formula & theory & remark & Φ$_m$,eff [eV] \\
\hline
amorphous ZrO$_2$ with a crystalline ReV metal gate & ML-DFT-r2SCAN & a learned potential made the glass; this method failed a lab check & 4.00 \\
Pb3Cr on amorphous HfO2 & ML-DFT-r2SCAN & a learned potential made the glass; this method failed a lab check & 4.07 \\